ML estimates:

Compound & Theory & Remark & Formation energy per atom [eV per atom] \\
\hline
amorphous Ga39Zn36Sb25 oxide & ML-r²SCAN+rVV10 & a learned potential made the glass & -1.76 \\
glassy Y–Ge–Te (9 at.% Y, 10 at.% Ge and 81 at.% Te) & ML-r²SCAN+rVV10 & a learned potential made the glass & -0.09 \\
amorphous Hf61Si39 oxynitride with 50% N & ML-r²SCAN+rVV10 & a learned potential made the glass & -2.39 \\
glassy Zr–Si–N (2 at.% Zr, 89 at.% Si and 9 at.% N, mass density 2.387 g cm⁻³) & ML-r²SCAN+rVV10 & a learned potential made the glass & 0.09 \\
glassy Ga–Zr–N (40 at.% Ga, 31 at.% Zr and 29 at.% N) & ML-r2SCAN & a learned potential made the glass & -0.80 \\
glassy Fe–Zr–H (44 at.% Fe, 36 at.% Zr and 20 at.% H, mass density 2.081 g cm⁻³) & ML-r²SCAN+rVV10 & a learned potential made the glass & -0.02 \\
amorphous Fe67Al26Ga7 & ML-r2SCAN & a learned potential made the glass & -0.05 \\
glassy Ge–Te–Se (29 at.% Ge, 35 at.% Te and 36 at.% Se) & ML-r²SCAN+rVV10 & a learned potential made the glass & -0.07 \\